Surrogate-model predictions

Q: What does estimated r2SCAN+rVV10 give for TiAl(101) on a Ca-terminated CaTiO<sub>3</sub>(010) (orthorhombic perovskite structure) substrate (remark: this method failed a lab check: a work of adhesion's change between two substrates)?
A: The reversible work per unit area to separate the interface into two free surfaces is 1.11 J/m².

Q: What does estimated r2SCAN+rVV10 give for I4/mcm TiSb2(101) on Pm-3m ScAl3(110)?
A: The work per unit area to separate the interface into two free surfaces is 2.04 J/m².

Q: What does estimated r2SCAN+rVV10 give for Pm-3m ScRh3(100) on C2/m Sc2Si2O7(110) (remark: this method failed a lab check: work of separation)?
A: The work per unit area to separate the interface into two free surfaces is 1.46 J/m².

Task: estimate the estimated r2SCAN+rVV10 result for Fm-3m Ir(111) on Pnma Sr3SiO(001) (remark: this method failed a lab check: work of separation).
Answer: work per unit area to separate the interface into two free surfaces 2.32 J/m²

Q: What does estimated r2SCAN+rVV10 give for Fm-3m Cu(100) with an I4/mmm Mn<sub>2</sub>Au(110) overlayer?
A: The work per unit area to separate the interface into two free surfaces is 2.66 J/m².

Task: estimate the estimated r2SCAN+rVV10 result for Tl(0001) on a Co-terminated CoSi(111) (FeSi structure) substrate (remark: this method has passed no lab check, and failed one on pairs that react).
Answer: reversible work per unit area to separate the interface into two free surfaces 1.52 J/m²

Q: What does estimated r2SCAN+rVV10 give for Fm-3m RbBr(100) on I4/mmm Sr2TiO4(001)?
A: The work per unit area to separate the interface into two free surfaces is 0.33 J/m².

Q: What does estimated r2SCAN+rVV10 give for P42/nmc Nb4O5(201) on Pm-3n Mo3Si(111)?
A: The work per unit area to separate the interface into two free surfaces is 3.15 J/m².